These calculated values have been blurred a little, so none is exact

zircon-type ZrSiO4, La_Zr-La_Zr pair by approximate HSE06 -> pair binding energy (La_Zr(0) + La_Zr(0) → La_Zr–La_Zr(0)) -0.11 eV
wurtzite GaN [P63mc], Ge-on-Ga substitution adjacent to substitutional Ge on the Ga site by approximate HSE06 -> equilibrium binding energy at mid-gap -0.49 eV
monoclinic HfO2, N_O-Ta_Hf complex by approximate HSE06 -> binding energy (positive if they attract) (N_O(+2) + Ta_Hf(+1) → N_O–Ta_Hf(+3)) -0.66 eV
4H-SiC, complex of As substituting for Si and P in place of one C atom by approximate HSE06 (remark: As_Si–P_C(0) can rearrange into a lower defect) -> binding energy for all-neutral constituents 0.71 eV
cubic Sc2O3 [Ia-3], O monovacancy directly beside the Sc monovacancy by approximate HSE06 -> binding energy (positive if they attract) (v_O(0) + v_Sc(-3) → v_O–v_Sc(-3)) -0.12 eV
BN [F-43m], carbon replacing a nitrogen atom next to magnesium replacing a boron atom by approximate HSE06 -> binding energy for E_F pinned at mid-gap -0.93 eV
silicon, In on Si's site next to N on Si's site by approximate HSE06 -> binding energy (positive if they attract) (between neutral defects) 1.91 eV
Ge-I, As on Ge's site next to In on Ge's site by approximate HSE06 -> complex binding energy with E_F at the valence band's top 0.68 eV
monoclinic ZrO2 [P21/c], complex of gallium at a zirconium site and titanium in place of one zirconium atom by approximate HSE06 -> fixed-charge binding energy (q = -3) -0.31 eV
w-AlN, C_N-Y_Al complex by approximate HSE06 -> binding energy when E_F lies at mid-gap -0.03 eV
hexagonal La2O3, Sr in place of one La atom paired with Y replacing a La atom by approximate HSE06 -> binding energy associated with Sr_La(-1) + Y_La(0) → Sr_La–Y_La(-1) 0.29 eV
alpha-quartz SiO2 [P3221], Zr_Si-O_i complex by approximate HSE06 -> binding energy for all-neutral constituents 0.45 eV
diamond (C), O occupying one C site directly beside the P-on-C substitution by approximate HSE06 -> binding energy (positive if they attract) (O_C(0) + P_C(+1) → O_C–P_C(+1)) 1.38 eV
zinc-blende GaAs, extra H atom between lattice sites directly beside a vacancy left by a missing As atom by approximate HSE06 (remark: v_As–H_i can rearrange into a lower defect; v_As can rearrange into a lower defect) -> energy lowering upon pairing, v_As(+1) + H_i(+1) → v_As–H_i(+2) 0.91 eV
zinc-blende SiGe [F-43m], missing germanium atom beside arsenic substituting for silicon, an ordered alloy by approximate HSE06 (remark: As_Si–v_Ge(0) can rearrange into a lower defect; v_Ge(-1) can rearrange into a lower defect) -> association energy for As_Si(+1) + v_Ge(-1) → As_Si–v_Ge(0) 1.14 eV
InGaZnO4 [P2/m], complex of a missing Zn atom and a H interstitial, an ordered alloy by approximate HSE06 (remark: the host may rearrange around v_Zn–H_i(+1); the host may rearrange around v_Zn(0)) -> binding energy (positive if they attract) (v_Zn(0) + H_i(+1) → v_Zn–H_i(+1)) 1.79 eV
beta-Ga2O3, Ca at a site normally held by Ga as a nearest neighbour of F at a site normally held by O by approximate HSE06 -> charge-neutral pair binding energy 3.6 eV
theta-Al2O3 [C2/m], extra H atom between lattice sites as a nearest neighbour of the Si-on-Al substitution by approximate HSE06 -> binding energy (positive if they attract) (between neutral defects) 3.9 eV
HfZrO4 [Pc], carbon in place of one oxygen atom paired with a vacancy on the oxygen site, an ordered alloy by approximate HSE06 -> stabilization energy of the pair in C_O(0) + v_O(+2) → C_O–v_O(+2) 1.48 eV
beta-Si3N4 [P63/m], nearest-neighbour configuration of P occupying one Si site and O substituting for N by approximate HSE06 -> binding energy with the Fermi level at mid-gap 0.84 eV
wurtzite ZnO, F in place of one O atom paired with substitutional N on the O sublattice by approximate HSE06 (remark: F_O–N_O(+5) has rearranged away from the named sites; F_O–N_O(+5) may not be converged; the host may rearrange around N_O(+3)) -> binding energy at E_F = the valence band's top -1.01 eV